Predictions of a model fitted to DFT for possibly hypothetical materials:

With ML-r2SCAN shifted to the HSE06 gap, we obtain for LuBi2S4Br (P4/mmm) an ideal solar cell efficiency for a 0.5 μm thick absorber with direct absorption only of 15 %.
With ML-r2SCAN+U shifted to the HSE06 gap, we obtain for K3Ba10Mn2Ni6F41 (P4/nmm) an ideal solar cell efficiency for a 0.5 μm thick absorber with direct absorption only of 1 %.